Estimates for ideal, clean interfaces

Ca4As2O(001)/BaSe3(001)
functional: ML-estimated r²SCAN+rVV10
work of separation: 0.9 J/m²

cubic ZnS(110)/CuCl(110)
functional: ML-estimated r²SCAN+rVV10
work of separation: 0.9 J/m²

cubic PbTiO3(100)/Sm2O2Se(01-11)
functional: ML-estimated r²SCAN+rVV10
work of separation: 1.4 J/m²

Sr3V2O8(0001)/LaCuOS(001)
functional: ML-estimated r²SCAN+rVV10
work of separation: 1 J/m²

Ir(001) deposited on N-terminated MoN(11−20)
functional: ML-estimated r²SCAN+rVV10
remark: this method has passed no lab check, and failed one on pairs that react
work of separation: 2.8 J/m²

Pb(111) deposited on ZrSi(111)
functional: ML-estimated r²SCAN+rVV10
remark: this method has passed no lab check, and failed one on pairs that react
work of separation: 1.4 J/m²

Au(100)/Na(110)
functional: ML-estimated r²SCAN+rVV10
work of separation: 1.8 J/m²

CaMg2Sb2(0001)/cubic CdS(110)
functional: ML-estimated r²SCAN+rVV10
work of separation: 0.9 J/m²

Pm-3m CoGa(110) on R-3m Y2C(10-14)
functional: ML-estimated r²SCAN+rVV10
work of separation: 2.4 J/m²

C2/c Cu6Sn5(001) on P6/mmm LaGa2(0001)
functional: ML-estimated r²SCAN+rVV10
work of separation: 2.3 J/m²

SrRuO3(010)/PbSb2O6(10-12)
functional: ML-estimated r²SCAN+rVV10
remark: this method failed a lab check: work of separation
work of separation: 1.8 J/m²

ZnSiO3(100)/rhombohedral LaAlO3(0001)
functional: ML-estimated r²SCAN+rVV10
work of separation: 1.7 J/m²

β-W(111)/Cu(100)
functional: ML-estimated r²SCAN+rVV10
work of separation: 4.2 J/m²

Pnnm NiSb2(010) on P213 FeSi(110)
functional: ML-estimated r²SCAN+rVV10
remark: this method failed a lab check: work of separation
work of separation: 1.9 J/m²

Co2Al9(101)/hexagonal MoTe2(0001)
functional: ML-estimated r²SCAN+rVV10
remark: this method failed a lab check: work of separation
work of separation: 1 J/m²

R-3m RbTbS2(10-14) on P-3m1 Mg3Sb2(10-11)
functional: ML-estimated r²SCAN+rVV10
work of separation: 0.7 J/m²

SrAl4O7(110)/GdTaO4(010)
functional: ML-estimated r²SCAN+rVV10
work of separation: 1.6 J/m²

NbP(101)/Ba3SnO(111)
functional: ML-estimated r²SCAN+rVV10
work of separation: 2.2 J/m²

P4/nmm Ta2Se(001) on Cmcm Ta3N5(110)
functional: ML-estimated r²SCAN+rVV10
remark: this method failed a lab check: work of separation
work of separation: 0.5 J/m²

V8N(100)/ScGe2(021)
functional: ML-estimated r²SCAN+rVV10
work of separation: 3.8 J/m²

TmAu(111)/ScAlN2(010) [wurtzite (10-10)]
functional: ML-estimated r²SCAN+rVV10
remark: this method failed a lab check: work of separation
work of separation: 2.2 J/m²

Ti5Al2C3(0001)/Ho(10-11)
functional: ML-estimated r²SCAN+rVV10
work of separation: 2.9 J/m²

VB(010)/AlInAs2(001) [zincblende (100)]
functional: ML-estimated r²SCAN+rVV10
remark: this method failed a lab check: work of separation
work of separation: 2.3 J/m²

NbAs(103)/AlWO4(20-1)
functional: ML-estimated r²SCAN+rVV10
remark: this method failed a lab check: work of separation
work of separation: 0.6 J/m²